Estimates, from a fitted model

# ML-estimated bulk modulus K [GPa]; ML-estimated ΔH_f [eV per atom]; ML-estimated hardness [GPa]; ML-estimated characteristic Debye temperature [K]
C2SNOCl | 7.6 -0.14 1.48 185
NH4V4O6I | 72 -1.73 6.5 382
Rb2LaAg2C6 | 33.1 0.12 2.70 202
Rh0.9Ga0.1O2 | 253 -0.95 13.9 509
LiAl0.08Zn0.92 | 44.0 -0.22 2.25 342
MgAg3(BO3)2 | 100 -1.76 5.2 334
AlGeB | 112 -0.08 9.5 516
Cd0.08Zn0.92Se | 63 -0.85 1.38 266
Y2Mg3V6TeO24 | 109 -2.67 7.0 463
CaLaVMoO6 | 148 -2.92 9.1 481
EuY2Ge2O8 | 119 -3.06 7.6 401
HfAs2 | 129 -0.85 5.7 347
La0.66W0.34Si (space group Cmcm, no. 63) | 103 -0.66 7.0 326
MnCuSe3 | 56 -0.43 2.08 224
Ca3Ge6Na2O16 | 81 -2.39 6.1 439
Zn3Bi2 | 46.4 -0.02 1.02 158
Nb0.15Ta0.98P0.02Se2 | 59 -0.92 3.67 211
Ti0.97Nb0.03B1.97 | 251 -1.10 26.9 1188
LiOs2As2 | 135 -0.22 6.4 289
SrSm2In2S7 | 69 -1.71 3.03 274
Yb(OsAs3)4 | 144 -0.39 8.0 329
NbV4Al8 | 138 -0.30 5.5 585
Zr(WS4)2 | 24.6 -0.76 2.39 210
GdPd2.25Cu0.75La0.35 (space group Pm-3m) | 101 -0.70 3.31 211
Pt0.94Ni0.06Rh2 | 270 0.00 1.24 387
Na10Cd4O9 (space group P-1, no. 2) | 58 -1.44 2.41 350
Mn3Zn3AgF13 | 87 -2.62 2.84 353
SbF5 | 14.2 -2.26 1.45 234
Mg3Al2As4 | 56 -0.64 4.05 331
Cr2CdTe4 | 59 -0.45 2.36 189
BiN | 76 0.37 3.22 239
Sb7W3 | 123 0.06 4.21 269